Surrogate-model predictions

| Compound | Theory | Remark | Result |
|---|---|---|---|
| fcc Cu(100) covered by cubic Cu3Au(110) | estimated r2SCAN+rVV10 | - | work of separation per unit area 3.4 J m⁻² |
| hexagonal TiB2(10-12) covered by hexagonal PtSn(10-11) | estimated r2SCAN+rVV10 | - | work of separation per unit area 3.35 J m⁻² |
| I41/amd YSi2(103) on Pnnm CaCl2(010) | estimated r2SCAN+rVV10 | this method failed a lab check: work of separation | work of separation per unit area 0.49 J m⁻² |
| rock-salt MgO(100) covered by tetragonal InBi(001) | estimated r2SCAN+rVV10 | this method failed a lab check: work of separation | work of separation per unit area 0.34 J m⁻² |
| Os(0001) on CoSi2(111) (fluorite structure) | estimated r2SCAN+rVV10 | this method has passed no lab check, and failed one on pairs that react | interface separation energy 4.49 J m⁻² |
| cubic RbCaF3(100) covered by half-Heusler YNiSb(100) | estimated r2SCAN+rVV10 | - | work of separation per unit area 0.88 J m⁻² |
| orthorhombic GdAlO3(100) covered by C15 YRh2(110) | estimated r2SCAN+rVV10 | this method failed a lab check: work of separation | work of separation per unit area 2.05 J m⁻² |
| La(001) on SiO2(110) (rutile structure) | estimated r2SCAN+rVV10 | this method failed a lab check: a work of adhesion's change between two substrates | interface separation energy 1.71 J m⁻² |
| Pnma MgB4(100) on P42/mnm GeO2(100) | estimated r2SCAN+rVV10 | - | work of separation per unit area 1.42 J m⁻² |
| cubic ZnS(100) covered by tetragonal MnO2(110) | estimated r2SCAN+rVV10 | - | work of separation per unit area 1.04 J m⁻² |
| orthorhombic Ca2Sn(001) covered by hexagonal GaN(10-10) | estimated r2SCAN+rVV10 | - | work of separation per unit area 1.64 J m⁻² |
| cation-ordered rock-salt Li3NbO4(110) covered by hexagonal Hf(0001) | estimated r2SCAN+rVV10 | this method failed a lab check: work of separation | work of separation per unit area 1.56 J m⁻² |
| cubic SrCl2(111) covered by trigonal TiS2(0001) | estimated r2SCAN+rVV10 | - | work of separation per unit area 0.22 J m⁻² |
| CaCu5-type YCo5(10-10) covered by cubic V3Sb(100) | estimated r2SCAN+rVV10 | - | work of separation per unit area 4.5 J m⁻² |
| cubic TiIr3(111) covered by CsCl-type PrCd(111) | estimated r2SCAN+rVV10 | - | work of separation per unit area 3.42 J m⁻² |
| tetragonal TmOI(001) covered by antifluorite K2S(110) | estimated r2SCAN+rVV10 | - | work of separation per unit area 0.24 J m⁻² |